Estimated by a model fitted to DFT

monoclinic ZrO2, Sn on the Zr sublattice adjacent to substitutional Te on the O site
functional: ML-predicted HSE06
remark: shallow levels aren't counted
thermodynamic +6/+4 level above the valence band: 0.59 eV

InP (space group F-43m), -3 state of N_i, zinc-blende
functional: surrogate r2SCAN
kinetic barrier to long-range diffusion: 1.6 eV

α-quartz GeO2 (space group P3121), 1NN complex of the Na-on-Ge substitution with the Cd-on-Ge substitution
functional: estimated HSE06
remark: shallow levels aren't counted
thermodynamic charge transition level (-2/-3) from the valence band: 3.54 eV

Ge, +3 state of interstitial Ta atoms, diamond-cubic
functional: ML-estimated r2SCAN
hopping barrier for long-range diffusion: 1.51 eV